Rough figures, taken from calculations and perturbed at random

o-HfO₂ (Pca2₁), vacancy–vacancy complex (V_O–V_O) | approximate HSE06 | E_CBM - E(0/+): 2.08 eV
Si-I, fluorine–arsenic complex (Fᵢ–As_Si) | approximate HSE06 | E_CBM - E(0/2+): 1.36 eV
C (Fd-3m), tin–aluminum complex (Sn_C–Al_C) | approximate HSE06 | E_CBM - E(-/0): 2.04 eV
baddeleyite (ZrO₂), calcium–aluminum complex (Ca_Zr–Al_Zr) | approximate HSE06 (remark: the host may rearrange around Al_Zr–Ca_Zr(-1)) | E_CBM - E(3-/-): 3.1 eV
rutile SnO2 (P42/mnm), N on O's site next to Zn on Sn's site | approximate HSE06 | E_CBM - E(0/2+): 0.78 eV
beta-Ga₂O₃, titanium–hafnium complex (Ti_Ga–Hf_Ga) | approximate HSE06 | E_CBM - E(+/2+): 1.09 eV
sapphire (Al₂O₃), zirconium–zirconium complex (Zr_Al–Zr_Al) | approximate HSE06 | E_CBM - E(-/0): 1.34 eV
α-quartz SiO2 (P3221), Mg on Si's site next to interstitial K | approximate HSE06 | E_CBM - E(-/0): 5.75 eV
CaF2 (Fm-3m), La on Ca's site next to a vacancy of F | approximate HSE06 | E_CBM - E(0/+): 1.86 eV
wurtzite GaN (P6₃mc), nitrogen–iron complex (Nᵢ–Fe_Ga) | approximate HSE06 | E_CBM - E(-/0): 0.86 eV
rhombohedral LaAlO3 (R-3c), N on O's site next to interstitial H | approximate HSE06 (remark: the host may rearrange around N_O–H_i(+2)) | E_CBM - E(0/2+): 4.34 eV
tetragonal SrTiO₃ (I4/mcm), hydrogen–aluminum complex (Hᵢ–Al_Ti) | approximate HSE06 (remark: sensitive to the host's soft mode; the perfect host can distort, which the reference lacks) | E_CBM - E(0/+): 3.18 eV
HfZrO4 (Pc), La on Zr's site next to W on Hf's site, an ordered alloy | approximate HSE06 | E_CBM - E(-/0): 1.45 eV